1. trigonal PdMg2Bi2 (P-3m1): ML-r2SCAN+rVV10 E_coh (SOC) 2.7 eV per atom